Learned estimates of DFT results for real and hypothetical materials (not simulated directly).

formula	space group	system	theory	remark	result
MgGa$_{2}$SiN$_{4}$	I-42m	Mg interstitial migration, ion charge: 2, path: the easiest	ML-HSE06 on a learned potential's paths	-	E$_{mig}$ 1.27 eV
Ni(111)/Ti-ended Ti$_{5}$Si$_{3}$(10−11) interface	-	-	ML-r2SCAN+rVV10	this method failed a lab check	interfacial work of separation 4.28 J m⁻²
TlAlS$_{3}$	Pnma	-	ML-r2SCAN+rVV10	-	modulus of elasticity in shear 23.5 GPa
In$_{0.625}$Al$_{0.375}$As/In$_{0.8125}$Ga$_{0.1875}$As$_{0.625}$P$_{0.375}$, (001) orientation, at the in-plane lattice constant of GaSb	-	-	ML-HSE06+SOC	this method failed a lab check	conduction band lineup (In$_{0.8125}$Ga$_{0.1875}$As$_{0.625}$P$_{0.375}$ measured from In$_{0.625}$Al$_{0.375}$As) -0.28 eV
Be$_{4}$CdPo$_{4}$Te	I-4	$\mathrm{v_{Be}}$	ML-r2SCAN with HSE06 band edges	further charges may be stable	acceptor ionization energy (1−/0) 0.20 eV
NbWReS6	P21/m	-	ML-r2SCAN	-	estimated VBM–CBM gap 0.68 eV
Li$_{3}$Tl$_{3}$HgRh$_{2}$Br$_{14}$	P-1	-	ML-r2SCAN+rVV10	-	estimated VBM–CBM gap 1.42 eV
beryllium telluride	F-43m	Be interstitial migration, ion charge: 2, path: the easiest	ML-r2SCAN+rVV10 on a learned potential's paths	-	E$_{mig}$ 0.30 eV
Sc3PtC	Pm-3m	-	ML-r2SCAN+rVV10	-	heat of formation -0.87 eV atom⁻¹
Co2RhGe	Fm-3m	(110) surface	an ML model of the study of adsorption in HSE06+D4 (starting from r2SCAN's structures)	-	adsorption energy E$_{ads}$ of CO calculated using HSE06 with the D4 dispersion correction -2.12 eV
Ba$_{2}$Au$_{4}$Sn$_{3}$Sb	P-4m2	-	ML-r2SCAN	-	modulus of elasticity in shear 20.3 GPa
crystalline Cr$_{3}$Nb–ZrO$_{2}$ interface	-	-	ML-r2SCAN	a learned potential made the glass	unrelaxed work of separation 3.52 J m⁻²
Mg3Ti4Mo3O20	P2/c	-	ML-r2SCANh	without LO-TO splitting	highest-frequency Γ mode without LO–TO splitting 941 cm-1
a-B$_{68}$H$_{32}$ (density 2.201 g/cm³)	-	-	ML-r2SCAN+rVV10	a learned potential made the glass	formation energy E$_{f}$ 0.17 eV atom⁻¹
InAs0.25P0.75/In0.75Al0.25As on In0.375Al0.625As(001)	-	-	ML-HSE06+SOC	this method failed a lab check	conduction band lineup (In$_{0.75}$Al$_{0.25}$As measured from InAs$_{0.25}$P$_{0.75}$) 0.01 eV
PbZr$_{0.5}$Ti$_{0.5}$O$_{3}$/PbZrO$_{3}$, (001) orientation, at the in-plane lattice constant of BiScO$_{3}$	-	-	an ML model of a dielectric-dependent hybrid+SOC	this method failed a lab check	conduction band lineup (PbZrO$_{3}$ measured from PbZr$_{0.5}$Ti$_{0.5}$O$_{3}$) 0.20 eV